Estimates for ideal, clean interfaces

P4/mmm PdHg(101) on Fm-3m Yb(100) was studied in ML-estimated r2SCAN+rVV10, where its W_sep equals 2.35 J/m².
hexagonal Be(0001) deposited on tetragonal ZrH2(101) was studied in ML-estimated r2SCAN+rVV10, where its W_sep equals 2.72 J/m².